Formula	Theory	Remark	Hole barrier from the first layer into the second [eV]
KTaxNb1−xO3 (x = 0.75)/NaSbO3 heterojunction, (001) orientation, at the in-plane lattice constant of KNbO3	an ML model of a dielectric-dependent hybrid+SOC	this method failed a lab check	0.41